Estimates for ideal, clean interfaces

Within ML-r2SCAN+rVV10, F4̄3m gallium arsenide (100) with a Fm3̄m neodymium antimonide (100) overlayer (remark: this method failed a lab check: work of separation) is found to have a work of separation W_sep of 0.97 J/m2.

Within ML-r2SCAN+rVV10, Pnma GaO₂H (100) with a P6₃/mmc Ru₂B₃ (101̄2) overlayer (remark: this method failed a lab check: work of separation) is found to have a work of separation W_sep of 1.13 J/m2.

F4̄3m indium arsenide (110) with an I4̄2d copper aluminum ditelluride (110) overlayer was studied in ML-r2SCAN+rVV10, where its work of separation W_sep equals 1.19 J/m2.

Pm3̄n tungsten (100) with an Im3̄m tantalum (110) overlayer was studied in ML-r2SCAN+rVV10, where its work of separation W_sep equals 5.67 J/m2.

Within ML-r2SCAN+rVV10, I4₁/amd lutetium orthovanadate (110) with a R3c lithium niobate (112̄0) overlayer is found to have a work of separation W_sep of 1.63 J/m2.

Within ML-r2SCAN+rVV10, P6₃/mmc lithium phosphide (101̄0) with a Cmcm FeAl₆ (001) overlayer (remark: this method failed a lab check: work of separation) is found to have a work of separation W_sep of 1.22 J/m2.

Pm-3m SrTl(110) on Cmcm Fe3Al2Si4(010) was studied in ML-r2SCAN+rVV10, where its work of separation W_sep equals 1.98 J/m2.

P6/mmm yttrium disilicide (112̄0) with a P4/mmm CuAu (110) overlayer was studied in ML-r2SCAN+rVV10, where its work of separation W_sep equals 2.23 J/m2.

Within ML-r2SCAN+rVV10, P6/mmm tantalum diboride (0001) with a Cmce cobalt digermanide (201) overlayer is found to have a work of separation W_sep of 4.31 J/m2.

Within ML-r2SCAN+rVV10, Pm3̄m TmAu (100) with a R3̄m diyttrium carbide (101̄4) overlayer is found to have a work of separation W_sep of 2.36 J/m2.

P42/mnm MgH2(100) on P63/mmc MoTe2(0001) was studied in ML-r2SCAN+rVV10, where its work of separation W_sep equals 0.22 J/m2.

titanium dioxide (001) (brookite type) covered by zirconium (0001) was studied in ML-r2SCAN+rVV10 (remark: this method failed a lab check: a work of adhesion's change between two substrates), where its work of separation W_sep equals 2.8 J/m2.

Within ML-r2SCAN+rVV10, Pm-3m SrMg(111) on Pnma TiB(101) is found to have a work of separation W_sep of 2.34 J/m2.

Within ML-r2SCAN+rVV10, Fm3̄m rubidium bromide (100) with a Pm3̄m lanthanum tristannide (110) overlayer (remark: this method failed a lab check: work of separation) is found to have a work of separation W_sep of 0.36 J/m2.

Within ML-r2SCAN+rVV10, I4/mcm silver tetrafluoroaurate (110) with an I4/mmm diplatinum silicide (112) overlayer (remark: this method failed a lab check: work of separation) is found to have a work of separation W_sep of 1.14 J/m2.

R3̄m LaCuO₂ (112̄0) with a P6₃/mmc magnesium (101̄1) overlayer was studied in ML-r2SCAN+rVV10 (remark: this method failed a lab check: work of separation), where its work of separation W_sep equals 0.89 J/m2.